- monoclinic Be3Cu6Sn3Bi4S18 in Pm: ML-DFT (r2SCAN) r2SCAN electronic dielectric constant 10
- monoclinic K3BAs2 in C2/c: ML-r²SCAN and r²SCAN+rVV10 optical dielectric constant 4.5